formula  space group  functional  remark  result
Au2Cr3Te  #166  ML-r2SCAN+rVV10  -  formation energy -0.06 eV/atom
CaS2Zn  #186  ML-r²SCAN  without LO-TO splitting  top zone-centre optical mode 353 1/cm
P4132 Ta3Al2C(100) on I4/m Ga2Te5(100)  -  ML-r2SCAN+rVV10 with HSE06 band edges  this method failed a lab check  n-SBH 0.83 eV
CoAl(110) on CaO(001) (rock salt structure)  -  ML-r2SCAN+rVV10  this method failed a lab check  W_sep 0.88 J m-2